Machine-learning estimates, not calculations

formula, functional, W_sep [J/m^2]
Zr2InN(0001) grown on RuAl(111), ML-r2SCAN+rVV10, 4.89